Machine-learning estimates for real and hypothetical materials (not calculations).

glassy Si₀.₈Sc₀.₁₅La₀.₀₅O₁.₃₁₂N₀.₃₉₂ was studied in ML-HSE (remark: a learned potential made the glass), where its estimated band gap (tail states included) equals 4.55 eV.

Within ML-r²SCAN, ThOs2 (P63/mmc) is found to have a bare plasma frequency ωpl of 2.94 eV.

Within ML-r2SCAN+rVV10 with HSE06 band edges, cubic YP (100) deposited on rhombohedral SrCN₂ (011̄2) (remark: this method failed a lab check) is found to have an n-type barrier height of 1.93 eV.

Within an ML model of a dielectric-dependent hybrid + spin-orbit coupling, β-Al0.75In0.25GaO3/β-AlGaO3 on β-In0.25Ga1.75O3(001) (remark: this method failed a lab check) is found to have a conduction band discontinuity ΔEc (positive if higher in the second layer) of 0.39 eV.

Within an ML model of a learned potential, glassy (MgO)₀.₇₀₉(Y₂O₃)₀.₀₉₇(SiO₂)₀.₁₄₉(Ta₂O₅)₀.₀₄₆ is found to have a volumetric mass density of 4.07 g cm⁻³.

A neutral La vacancy in LaCuOS (P4/nmm) (La-rich) was studied in ML-r²SCAN, where its ΔEf equals 8.94 eV.

Within ML-r2SCAN+rVV10, I4/mmm In(001) on Cmc21 K2S3(100), fit 4 (remark: this method failed a lab check) is found to have a work of interfacial separation of 0.52 J m⁻².

Within ML-r2SCAN+rVV10 with HSE06 band edges, a X₁-La₂SiO₅ (101̄)/hexagonal LiO (0001) junction is found to have a valence band discontinuity ΔEv (positive if higher in the film) of -1.02 eV.

Na in Ru at 600 K was studied in ML-r²SCAN, where its grain-boundary segregation free energy ΔG_seg equals -0.94 eV.

Within ML-r2SCAN+U, the BeMg₄O₅ (001) surface (Pnnm) is found to have a specific surface energy of 1.26 J m⁻².

Within ML-r²SCAN, the Rh_Ir + Ir_Rh antisite pair in CsKIr₄Rh₂ (Fm3̄m) (charge: 0) is found to have a ΔE for site exchange of a nearby atom pair of 0.19 eV.

Within ML-r²SCAN, ScGa₂Fe₃ (P4/mmm) is found to have a bare plasma frequency ωpl of 3.80 eV.

Within ML-r²SCAN, amorphous SiO₂/HfO₂ with a mixed-oxide dipole layer (75% Ra, 25% Po) (remark: a learned potential made the glass; this method failed a lab check; the HfO2 is largely crystalline) is found to have a ΔVT of -1.387 V.

Within ML-DD-RSH-CAM, a substitutional cadmium impurity at the lithium site in LiGaW₂O₈ (P2/c) (remark: further charges may be stable) is found to have an ε(1+/0) − Ev of 4.85 eV.

glassy (ZrO₂)₀.₅₃(GeO₂)₀.₄₇ was studied in ML-r2SCAN+rVV10 (remark: a learned potential made the glass), where its energy of formation equals -2.74 eV atom⁻¹.

A dilute Ga solute in Zr (P6/mmm) was studied in ML-r²SCAN, where its E_sol relative to the pure solute element equals -0.85 eV.

Within ML-r2SCAN+rVV10 with HSE06 band edges, Pm-3m FeCo(110) on P63/mmc InGaO3(0001), fit 4 (remark: this method failed a lab check) is found to have an n-type barrier height of 0.09 eV.

Cs₃Ba₂GeAsO₆ (P2₁) was studied in ML-r²SCAN (remark: without LO-TO splitting), where its ω_max(Γ) equals 791 cm⁻¹.

Within ML-r2SCAN+rVV10, glassy Ge₂₂Se₄₃S₃₅ (remark: a learned potential made the glass) is found to have an energy of formation of -0.13 eV atom⁻¹.

Within ML-G0W0 with spin-orbit coupling, K₂Ag₄SnGe₂Br₆Cl₈ (P4̄3n) is found to have an estimated band-gap energy of 3.12 eV.

Fd-3m MgAl2O4(111) on P3221 SiO2(10-10), fit 3 was studied in ML-r2SCAN+rVV10 with HSE06 band edges, where its valence band discontinuity ΔEv (positive if higher in the film) equals 1.02 eV.

Cadmium vacancy hopping in ordered CdTe₀.₈₇₅S₀.₁₂₅ (F4̄3m) (ion charge: 2, path: the easiest) was studied in ML-r2SCAN+rVV10 on a learned potential's paths, where its migration barrier Em equals 0.84 eV.

Within ML-r²SCAN, Y₂Zn₃PdPt₃ (Cmce) is found to have a bare plasma frequency ωpl of 3.80 eV.

Within ML-r²SCAN, VZn3 on InP(001) is found to have an energy per unit interface area of 0.68 J m⁻².